Mg3Ni4PtSe16 [P2/m] was studied in ML-r2SCAN+rVV10, where its minimum unscreened plasma frequency equals 1.00 eV.
Ca4NiCu3 [Pmm2] was studied in ML-r2SCAN, where its minimum unscreened plasma frequency equals 3.04 eV.
Within ML-r2SCAN+rVV10, Mn2Cu7Bi2WSe13 [P4mm] is found to have a minimum unscreened plasma frequency of 0.36 eV.
Al15B9Mo11Ir6Ru3 [Amm2] was studied in ML-r2SCAN, where its minimum unscreened plasma frequency equals 1.68 eV.